Machine-learning estimates, not calculations

wurtzite GaN, S substituting for N as a nearest neighbour of La at a site normally held by Ga by estimated HSE06 → neutral complex dissociation energy -0.11 eV
HfO2 (space group Pca21), W_Hf-V_O pair by ML-predicted HSE06 → binding energy (positive if they attract) (W_Hf(-3) + v_O(0) → W_Hf–v_O(-3)) 1.66 eV
Ga2O3 (space group C2/m), Na migration by the vacancy mechanism, β-phase, on Ga's site, paired with a vacancy of Ga, charge -5 by surrogate r2SCAN → migration barrier 1.93 eV
crystalline InGaZnO4, with Ga and Zn ordered in rows, complex of an indium vacancy and a vacancy on the zinc site by estimated HSE06 → binding energy associated with v_In(-3) + v_Zn(-2) → v_In–v_Zn(-5) -1.75 eV